Rough figures, taken from calculations and perturbed at random

approximate HSE06 predicts that the Sn-on-Hf substitution with Al at a site normally held by Hf as its nearest neighbour in m-HfO2 has a transition level above valence band (0/-1) of 0.94 eV.

approximate HSE06 predicts that In replacing a Ge atom next to a Sn atom occupying a Ge site in germanium has a charge-conserving binding energy for In_Ge(-1) + Sn_Ge(0) → In_Ge–Sn_Ge(-1) of 0.14 eV.

approximate HSE06 predicts that Sn in place of one Si atom next to an extra, interstitial O atom in α-quartz SiO2 (P3221) (remark: the host may rearrange around Sn_Si–O_i(-1)) has a binding energy of the pair in charge state -1 of 0.67 eV.

approximate HSE06 gives a complex of a missing Mg atom and a vacant Mg site in rock-salt MgO (remark: v_Mg–v_Mg(-4) may not be converged) a binding energy of the complex formed via v_Mg(-2) + v_Mg(-2) → v_Mg–v_Mg(-4) of -1.66 eV.

approximate HSE06 gives N at a site normally held by O paired with substitutional La on the Zr site at nearest-neighbour distance in zircon, ZrSiO4 (remark: La_Zr–N_O(+3) may not be converged; the host may rearrange around La_Zr–N_O(+3)) a transition level above valence band (+3/+1) of 1.13 eV.

approximate HSE06 gives Ar_int(0) in Ga2O3 (C2/m) (β-phase) a migration barrier (along [0 1 0]) of 0.41 eV.

approximate HSE06 gives Ca replacing a Zr atom next to an O vacancy in monoclinic ZrO2 (remark: the host may rearrange around Ca_Zr–v_O(+2); a lower state of Ca_Zr–v_O(+2) may be missing) a +2/0 level relative to the VBM of 1.11 eV.

approximate HSE06 gives the N_S-V_Mo complex in molybdenite (MoS2) (P63/mmc) (remark: N_S–v_Mo(-1) can rearrange into a lower defect; N_S–v_Mo can rearrange into a lower defect) a transition level above valence band (0/-1) of 0.43 eV.

approximate HSE06 predicts that substitutional C on the O sublattice next to a Zr_Al substitution in alpha-Al2O3 (R-3c) (remark: C_O–Zr_Al(+4) may not be converged; the host may rearrange around C_O–Zr_Al(+4)) has a reaction energy gain for C_O(+3) + Zr_Al(+1) → C_O–Zr_Al(+4) of -1.03 eV.

approximate HSE06 predicts that O on N's site next to a vacancy of Si in β-Si3N4 (P63/m) (remark: the host may rearrange around O_N–v_Si(+1); O_N–v_Si can rearrange into a lower defect; v_Si can rearrange into a lower defect) has a binding energy (positive if they attract) (O_N(+1) + v_Si(0) → O_N–v_Si(+1)) of 1.98 eV.

approximate HSE06 predicts that the N-on-O substitution immediately neighbouring one H atom in an interstitial position in Cu2O (Pn-3m) has a binding energy (positive if they attract) (Fermi level at mid-gap) of 1.85 eV.

approximate HSE06 predicts that a V_Si vacancy beside P replacing a C atom in 4H-SiC (P63mc) (remark: P_C–v_Si(0) can rearrange into a lower defect; P_C–v_Si can rearrange into a lower defect; v_Si can rearrange into a lower defect) has a neutral-state association energy of 4.46 eV.